compound; space group; case; method; remark; result
Cs2AgTaTeS3; Cc; vacant cesium site (Va_{Cs}), at the defect's most favorable μ limit; ML-r²SCAN+rVV10 with HSE06 band edges; further charges may be stable; ΔHf (EF = E_VBM + Eg/2) 0.55 eV
Hg2CdTe2S; Amm2; sodium interstitial (Na_{i}); an ML model of the study of a defect (r²SCAN+rVV10, against HSE06's band edges); further charges may be stable; formation energy of the defect with the Fermi level at mid-gap, under growth conditions that favour it 0.27 eV
Ga2SbAsSe2; Pbam; tellurium substitutional on selenium (Te_{Se}); an ML model of the study of a defect (r²SCAN, against HSE06's band edges); further charges may be stable; formation energy of the defect with the Fermi level at mid-gap, under growth conditions that favour it -0.01 eV
strontium tellurate; Pbcn; chlorine substitutional on oxygen (Cl_{O}), at the defect's most favorable μ limit; ML-r²SCAN with HSE06 band edges; further charges may be stable; ΔHf (EF = E_VBM + Eg/2) 1.21 eV